Values estimated by a neural network for materials that may not exist (not simulated directly).

We ran ML-HSE06+SOC on the AlAs–GaP₀.₁₂₅As₀.₈₇₅ heterointerface, (001) orientation, at the in-plane lattice constant of In₀.₁₈₇₅Al₀.₈₁₂₅P (remark: this method failed a lab check) and found that its conduction band discontinuity ΔEc (positive if higher in GaAs₀.₈₇₅P₀.₁₂₅) is 0.3 eV. When the Ga₀.₉₃₇₅In₀.₀₆₂₅As–GaAs heterointerface, (110) orientation, at the in-plane lattice constant of ZnS₀.₉₃₇₅Te₀.₀₆₂₅ is calculated with ML-HSE06+SOC (remark: this method failed a lab check), the conduction band discontinuity ΔEc (positive if higher in GaAs) is 0.1 eV. When the Al₀.₁₈₇₅In₀.₈₁₂₅Sb–InSb₀.₁₂₅As₀.₈₇₅ heterointerface, (001) orientation, at the in-plane lattice constant of In₀.₅Al₀.₅Sb is calculated with ML-HSE06+SOC (remark: this method failed a lab check), the conduction band discontinuity ΔEc (positive if higher in InAs₀.₈₇₅Sb₀.₁₂₅) is -0.9 eV. When the Ga₀.₂₅In₀.₇₅P–AlAs₀.₁₂₅P₀.₃₇₅Sb₀.₅ heterointerface, (001) orientation, at the in-plane lattice constant of GaSb is calculated with ML-HSE06+SOC (remark: this method failed a lab check), the conduction band discontinuity ΔEc (positive if higher in AlAs₀.₁₂₅P₀.₃₇₅Sb₀.₅) is 0.4 eV. We ran ML-HSE06+SOC on the GaSb₀.₅As₀.₅–GaP₀.₈₁₂₅As₀.₁₈₇₅ heterointerface, (110) orientation, at the in-plane lattice constant of GaAs (remark: this method failed a lab check) and found that its conduction band discontinuity ΔEc (positive if higher in GaAs₀.₁₈₇₅P₀.₈₁₂₅) is 0.2 eV. We ran ML-HSE06+SOC on the CdSe₀.₁₈₇₅S₀.₈₁₂₅–MgSe₀.₆₂₅S₀.₃₇₅ heterointerface, (110) orientation, at the in-plane lattice constant of InP (remark: this method failed a lab check) and found that its conduction band discontinuity ΔEc (positive if higher in MgS₀.₃₇₅Se₀.₆₂₅) is 1.2 eV. When the Cd₀.₃₇₅Hg₀.₆₂₅S–Ge heterointerface, (001) orientation, at the in-plane lattice constant of MgS₀.₅Se₀.₅ is calculated with ML-HSE06+SOC (remark: this method failed a lab check), the conduction band discontinuity ΔEc (positive if higher in Ge) is 0.8 eV. When the Ga₀.₃₇₅Al₀.₆₂₅Sb–AlSb heterointerface, (001) orientation, at the in-plane lattice constant of AlAs₀.₃₇₅Sb₀.₆₂₅ is calculated with ML-HSE06+SOC (remark: this method failed a lab check), the conduction band discontinuity ΔEc (positive if higher in AlSb) is -0.1 eV. We ran ML-HSE06+SOC on the Hg₀.₀₆₂₅Zn₀.₉₃₇₅Se₀.₁₈₇₅Te₀.₈₁₂₅–Ga₀.₃₁₂₅Al₀.₆₈₇₅Sb heterointerface, (110) orientation, at the in-plane lattice constant of InAs (remark: this method failed a lab check) and found that its conduction band discontinuity ΔEc (positive if higher in Al₀.₆₈₇₅Ga₀.₃₁₂₅Sb) is 0.3 eV. We ran ML-HSE06+SOC on In0.5Al0.1875Ga0.3125As0.375P0.625/Si0.125Ge0.875 on GaAs(110) (remark: this method failed a lab check) and found that its conduction band discontinuity ΔEc (positive if higher in Si₀.₁₂₅Ge₀.₈₇₅) is -0.2 eV. When GaAs0.5Sb0.5/GaAs on InP(001) is calculated with ML-HSE06+SOC (remark: this method failed a lab check), the conduction band discontinuity ΔEc (positive if higher in GaAs) is -0.2 eV. We ran ML-HSE06+SOC on the Ga₀.₁₈₇₅In₀.₈₁₂₅As–GaAs heterointerface, (001) orientation, at the in-plane lattice constant of InP (remark: this method failed a lab check) and found that its conduction band discontinuity ΔEc (positive if higher in GaAs) is 0.3 eV. When the Cd₀.₅₆₂₅Zn₀.₄₃₇₅Se–Zn₀.₄₃₇₅Cd₀.₃₁₂₅Mg₀.₂₅Se heterointerface, (001) orientation, at the in-plane lattice constant of Zn₀.₀₆₂₅Cd₀.₅₆₂₅Mg₀.₃₇₅Se is calculated with ML-HSE06+SOC (remark: this method failed a lab check), the conduction band discontinuity ΔEc (positive if higher in Zn₀.₄₃₇₅Cd₀.₃₁₂₅Mg₀.₂₅Se) is 0.3 eV. When the ZnO–In₀.₁₈₇₅Al₀.₄₃₇₅Ga₀.₃₇₅N heterointerface, (0001) orientation, at the in-plane lattice constant of GaN is calculated with ML-HSE06+SOC (remark: this method failed a lab check), the conduction band discontinuity ΔEc (positive if higher in In₀.₁₈₇₅Al₀.₄₃₇₅Ga₀.₃₇₅N) is 0.3 eV. When the Ga₀.₉₃₇₅Al₀.₀₆₂₅As–Ge heterointerface, (001) orientation, at the in-plane lattice constant of GaAs is calculated with ML-HSE06+SOC (remark: this method failed a lab check), the conduction band discontinuity ΔEc (positive if higher in Ge) is 0.0 eV. We ran ML-HSE06+SOC on the Cd₀.₆₈₇₅Zn₀.₃₁₂₅Te–MgTe heterointerface, (001) orientation, at the in-plane lattice constant of CdTe (remark: this method failed a lab check) and found that its conduction band discontinuity ΔEc (positive if higher in MgTe) is 0.9 eV. We ran ML-HSE06+SOC on the GaSb₀.₁₂₅As₀.₈₇₅–Cd₀.₇₅Hg₀.₂₅S heterointerface, (110) orientation, at the in-plane lattice constant of AlSb (remark: this method failed a lab check) and found that its conduction band discontinuity ΔEc (positive if higher in Hg₀.₂₅Cd₀.₇₅S) is 0.1 eV. When the Cd₀.₈₁₂₅Zn₀.₁₈₇₅Se–Mg₀.₆₂₅Zn₀.₃₇₅Se heterointerface, (110) orientation, at the in-plane lattice constant of InP is calculated with ML-HSE06+SOC (remark: this method failed a lab check), the conduction band discontinuity ΔEc (positive if higher in Zn₀.₃₇₅Mg₀.₆₂₅Se) is 0.8 eV. We ran ML-HSE06+SOC on Al0.375Ga0.625As0.75P0.25/GaAs on GaAs(001) (remark: this method failed a lab check) and found that its conduction band discontinuity ΔEc (positive if higher in GaAs) is -0.3 eV. We ran ML-HSE06+SOC on Ge/Si0.40625Ge0.59375 on AlAs0.375P0.625(001) (remark: this method failed a lab check) and found that its conduction band discontinuity ΔEc (positive if higher in Si₀.₄₀₆₂₅Ge₀.₅₉₃₇₅) is -0.2 eV. When Al0.25Ga0.75As/AlAs0.125P0.875 on Al0.9375Ga0.0625As0.3125P0.6875(001) is calculated with ML-HSE06+SOC (remark: this method failed a lab check), the conduction band discontinuity ΔEc (positive if higher in AlAs₀.₁₂₅P₀.₈₇₅) is -0.6 eV. We ran ML-HSE06+SOC on In0.625Al0.1875Ga0.1875As/In0.4375Al0.5625As on InP(110) (remark: this method failed a lab check) and found that its conduction band discontinuity ΔEc (positive if higher in In₀.₄₃₇₅Al₀.₅₆₂₅As) is 0.4 eV. When Al0.1875Ga0.8125N/In0.125Al0.125Ga0.75N on ZnO(0001) is calculated with ML-HSE06+SOC (remark: this method failed a lab check), the conduction band discontinuity ΔEc (positive if higher in In₀.₁₂₅Al₀.₁₂₅Ga₀.₇₅N) is -0.4 eV. When the AlSb₀.₃₁₂₅As₀.₆₈₇₅–Al₀.₀₆₂₅Ga₀.₉₃₇₅As₀.₅Sb₀.₅ heterointerface, (001) orientation, at the in-plane lattice constant of In₀.₂₅Ga₀.₇₅As is calculated with ML-HSE06+SOC (remark: this method failed a lab check), the conduction band discontinuity ΔEc (positive if higher in Al₀.₀₆₂₅Ga₀.₉₃₇₅As₀.₅Sb₀.₅) is 0.0 eV.